According to ML-DFT (r2SCAN), LiZn2AlTe4 (Pmn21) has a high-frequency dielectric constant of 6.56. According to ML-r²SCAN+rVV10, the platinum–antimony anti-site defect pair in orthorhombic Pt5Sb3 (#69) (charge: 0) has an antisite pair formation energy (nearby sites) of 1.72 eV. At the ML model of the study of adsorption in HSE06+D4 (starting from r²SCAN+rVV10's structures) level, a (010) slab of monoclinic FeGe4Rh4N (#14) shows a ΔE_O* (HSE06+D4) of 0.61 eV. At the ML-r²SCAN+rVV10 with HSE06 band edges level, cubic MgS (100) grown on orthorhombic CaBr2 (010) shows a barrier height for holes going from MgS to CaBr2 of 1.15 eV. At the ML-r²SCAN+rVV10 level, orthorhombic Ra2PrInSe5 (#36) (remark: 4f levels left out) shows an estimated electronic band gap of 1.46 eV. At the ML-DFT (r2SCAN) level, a-SnO2–Ga2O3–ZnO–In2O3 (38.2 mol% SnO2, 16.4 mol% Ga2O3, 30.3 mol% ZnO, 15.1 mol% In2O3) (remark: a learned potential made the glass) shows a zero-frequency dielectric constant of 14.3. At the ML-DFT (r2SCAN) level, amorphous Si67La26Ta7 oxide (remark: a learned potential made the glass) shows a formation energy per atom of -3.13 eV atom⁻¹. According to ML-r²SCAN, without spin-orbit coupling, over all directions, Au2SiO3 (P212121) has an average electron effective mass of 1.19 m₀. At the ML-DFT (r2SCAN) level, CaBe(CO3)2 (C2/c) shows a high-frequency dielectric constant ε∞ (r2SCAN) of 2.65. At the ML-r²SCAN+rVV10 level, cubic Cs8GePb6N (#218) shows a rigidity modulus of 6.0 GPa. According to ML-r²SCAN+rVV10, the Sn-terminated Ti2SnC (0001) (211 MAX structure)–Ru (0001) interface (remark: this method failed a lab check) has an interfacial work of separation of 3.60 J m-2. At the ML-r²SCAN+rVV10 with HSE06 band edges level, the NiAl (110)/1L GeS contact (remark: this method failed a lab check) shows a Schottky barrier to the conduction band of 1.15 eV. At the ML-r²SCAN+U level, trigonal Eu2Mn21RuO26 (#164) shows an estimated electronic band gap of 0.07 eV. According to ML-hybrid DFT (HSE06), a Se_Ge center in monoclinic Na2CeGeSe4 (#10) (remark: further charges may be stable) has a (+/0) defect level above the top of the valence band of 0.35 eV. At the ML-r²SCAN+rVV10 with HSE06 band edges level, cubic GaP (110) grown on rhombohedral ZnPtF6 (11-20) shows a barrier height for holes going from GaP to ZnPtF6 of 2.62 eV. At the ML-r²SCAN+rVV10 level, a-Se70Te19Si11 (remark: a learned potential made the glass) shows a mass per unit volume of 4.31 g/cc. According to ML-r²SCAN+rVV10, amorphous Al74B16Mg10 oxynitride with 17% N (remark: a learned potential made the glass) has a modulus of elasticity of 149 GPa. According to ML-DFT (r2SCAN), the (0001) surface of BaAu2Sn (R-3m) has a surface energy of 0.68 J m-2. According to ML-DFT (r2SCAN), amorphous Zr61Ti28Ta7Si4 alloy (remark: a learned potential made the glass) has a formation energy per atom of 0.07 eV atom⁻¹. According to ML-hybrid DFT (HSE06), HfTiSe4 (C2/m) has an estimated electronic band gap of 0.38 eV. According to an ML model of the study of adsorption in HSE06 (starting from r²SCAN's structures), a (130) slab of orthorhombic BiCo2O2(AsO4) (#63) has an energy of adsorption of OH from the Heyd–Scuseria–Ernzerhof (HSE06) functional of 1.05 eV. At the ML-DFT (r2SCAN) level, a (110) slab of orthorhombic Ca2Ta2O7 (#36) (from the bulk band edges) shows an ionisation energy of 6.38 eV. According to an ML model of the study of a defect (r²SCAN, against HSE06's band edges), interstitial O in Ag2MgSiS4 (R-3) (remark: further charges may be stable) has a defect formation enthalpy at mid-gap EF under the growth conditions most favourable to the defect of 2.21 eV. At the ML-DFT (r2SCAN) level, the In2AsP (110)–Sc3Si5 interface shows an interfacial energy of 0.14 J m-2. According to ML-r²SCANh, rhombohedral Bi2NiTiO6 (#146) has a static εr of 45.8. According to an ML model of a dielectric-dependent hybrid with spin–orbit coupling, the KNbO3/PbHfO3 heterojunction (substrate: SrZr0.75Sn0.25O3(001)) (remark: this method failed a lab check) has a barrier height for holes going from KNbO3 to PbHfO3 of -0.50 eV. According to ML-r²SCAN+rVV10, a-B0.66Si0.34O1.43N0.16 (remark: a learned potential made the glass) has a mass per unit volume of 2.05 g/cc. According to ML-DFT (r2SCAN), the (332) surface of MgSi(AsO4)2 (I-4m2) has a surface energy of 0.72 J m-2. According to ML-HSE06 with spin–orbit coupling, the InGaAs (In fraction 0.875)/GaAsSb (Sb fraction 0.4375) heterojunction (substrate: InP(110)) (remark: this method failed a lab check) has a barrier height for electrons going from In0.875Ga0.125As to GaAs0.5625Sb0.4375 of 0.45 eV. According to ML-DFT (r2SCAN), monoclinic DyMoO4F (#14) has a formation energy of -3.09 eV atom⁻¹. According to ML-r²SCAN+rVV10, orthorhombic YRb4P2F (#62) has a formation energy of -1.34 eV atom⁻¹. According to ML-DFT (r2SCAN), the (110) surface of TiIrPtZn (F-43m) has a surface energy of 1.59 J m-2.